These calculated values have been blurred a little, so none is exact

{"compound": "c-BN", "system": "complex formed by a S-on-N substitution and a S-on-N substitution", "method": "approximate DFT-HSE06", "E_b for neutral pair from neutral constituents (> 0 is attractive) [eV]": 0.38}
{"compound": "AlAs", "system": "complex formed by a Be-on-Al substitution and a Si-on-Al substitution", "method": "approximate DFT-HSE06", "E_b for Be(Al) (q = -1) + Si(Al) (q = +1) ⇌ (Be(Al)-Si(Al)) (q = 0) (> 0 is attractive) [eV]": 0.03}
{"compound": "Ge", "system": "complex formed by Si on a lattice site and an interstitial H atom", "method": "approximate DFT-HSE06", "E_b for neutral pair from neutral constituents (> 0 is attractive) [eV]": -0.17}
{"compound": "baddeleyite-type HfO2", "system": "complex formed by a S-on-O substitution and an Y-on-Hf substitution", "method": "approximate DFT-HSE06", "remark": "S_O–Y_Hf(+7) may not be converged; S_O(+8) may not be converged; the host may rearrange around Y_Hf(+1); a level of S_O–Y_Hf may be missing", "E_b for Fermi level at the host's own trapped hole's level (> 0 is attractive) [eV]": 1.29}
{"compound": "ZnO", "system": "complex formed by an In-on-Zn substitution and a N-on-O substitution", "method": "approximate DFT-HSE06", "E_b for In(Zn) (q = +1) + N(O) (q = -1) ⇌ (In(Zn)-N(O)) (q = 0) (> 0 is attractive) [eV]": 1.12}
{"compound": "argutite (GeO2)", "system": "complex formed by an As-on-Ge substitution and a F-on-O substitution", "method": "approximate DFT-HSE06", "E_b for neutral pair from neutral constituents (> 0 is attractive) [eV]": 1.67}
{"compound": "β-Ga2O3", "space_group": "C2/m", "system": "Mg on Ga's site next to interstitial H", "method": "approximate DFT-HSE06", "E_b for E_F at midgap (> 0 is attractive) [eV]": 0.4}
{"compound": "cubic diamond (C)", "system": "Al-vacancy complex", "method": "approximate DFT-HSE06", "E_b for neutral pair from neutral constituents (> 0 is attractive) [eV]": 6.82}
{"compound": "4H-SiC", "system": "complex formed by an As-on-Si substitution and an interstitial O atom", "method": "approximate DFT-HSE06", "E_b for E_F at the VBM (> 0 is attractive) [eV]": 0.05}
{"compound": "InP", "system": "complex formed by a Be-on-In substitution and an O-on-P substitution", "method": "approximate DFT-HSE06", "E_b for neutral pair from neutral constituents (> 0 is attractive) [eV]": 1.93}
{"compound": "α-Al2O3", "space_group": "R-3c, No. 167", "system": "complex formed by a C-on-O substitution and a Hf-on-Al substitution", "method": "approximate DFT-HSE06", "remark": "C_O–Hf_Al(+5) may not be converged; the host may rearrange around C_O–Hf_Al(+5); C_O(+4) may not be converged", "E_b for C(O) (q = +4) + Hf(Al) (q = +1) ⇌ (C(O)-Hf(Al)) (q = +5) (> 0 is attractive) [eV]": -1.29}
{"compound": "rhombohedral LaAlO3", "space_group": "R-3c", "system": "Hf on Al's site next to a vacancy of O", "method": "approximate DFT-HSE06", "E_b for neutral pair from neutral constituents (> 0 is attractive) [eV]": 0.6}